hexagonal Al$_2$Ni$_3$Y (space group P6/mmm) by ML-r2SCAN meta-GGA => reflectance (550 nm) 52.0 %
rhombohedral TaSc$_7$BS$_{10}$ (space group R$\bar{3}$m) by ML-r2SCAN meta-GGA => reflectance (550 nm) 26.5 %
hexagonal Tb$_2$Al$_5$ (space group P6$_3$cm) by ML-r2SCAN meta-GGA => reflectance (550 nm) 59.7 %
tetragonal Pt$_{14}$NiMo (space group P4/mmm) by ML-r2SCAN meta-GGA => reflectance (550 nm) 74.0 %
Ca5CuSr2 (space group Pbam) by ML-r2SCAN meta-GGA => reflectance (550 nm) 72.4 %
Ba2Ag6AuZn (space group C2/m) by ML-r2SCAN meta-GGA => reflectance (550 nm) 64.4 %
monoclinic GaNi$_2$Pd$_8$ (space group C2/m) by ML-r2SCAN meta-GGA => reflectance (550 nm) 65.2 %
tetragonal Rh$_4$NiCo$_3$ (space group I4/mmm) by ML-r2SCAN meta-GGA => reflectance (550 nm) 68.3 %
orthorhombic Nb$_3$La (space group Pmmn) by ML-r2SCAN meta-GGA => reflectance (550 nm) 60.5 %
GdZr2 (space group I4/mmm) by ML-r2SCAN meta-GGA => reflectance (550 nm) 55.0 %
CoSbSe2 (space group R-3m) by ML-r2SCAN meta-GGA => reflectance (550 nm) 53.6 %
monoclinic Pt$_8$PdIn$_2$Ta$_3$ (space group C2/c) by ML-r2SCAN meta-GGA => reflectance (550 nm) 53.4 %
Zr5Nb2N5 (space group P1) by ML-r2SCAN meta-GGA => reflectance (550 nm) 51.6 %
tetragonal InCu$_2$GeS$_4$ (space group I$\bar{4}$) by ML-r2SCAN meta-GGA => reflectance (550 nm) 26.5 %
monoclinic Au$_4$Ag$_2$Sr$_3$ (space group C2/m) by ML-r2SCAN meta-GGA => reflectance (550 nm) 53.4 %
cubic CoTiZrHf (space group F$\bar{4}$3m) by ML-r2SCAN meta-GGA => reflectance (550 nm) 53.6 %
monoclinic Ni$_2$MgCa$_2$ (space group C2/c) by ML-r2SCAN meta-GGA => reflectance (550 nm) 59.1 %
Sc2TiRhN (space group P4/mmm) by ML-r2SCAN meta-GGA => reflectance (550 nm) 43.1 %
hexagonal Pt$_2$Pd$_6$InZr$_8$Mg$_3$ (space group P6$_3$/mmc) by ML-r2SCAN meta-GGA => reflectance (550 nm) 55.4 %
trigonal ordered BaFeCoSi$_{0.5}$Ge$_{0.5}$Au (space group P3) by ML-r2SCAN meta-GGA => reflectance (550 nm) 48.1 %
hexagonal Ba$_5$SrMg$_3$Te$_6$Rh$_3$ (space group P6$_3$/mcm) by ML-r2SCAN meta-GGA => reflectance (550 nm) 28.3 %
Hf2SiMoN (space group P4/mmm) by ML-r2SCAN meta-GGA => reflectance (550 nm) 52.9 %
orthorhombic Pt$_3$Se$_2$ (space group Cmcm) by ML-r2SCAN meta-GGA => reflectance (550 nm) 55.9 %
tetragonal RhFe$_2$InC (space group P4/mmm) by ML-r2SCAN meta-GGA => reflectance (550 nm) 48.0 %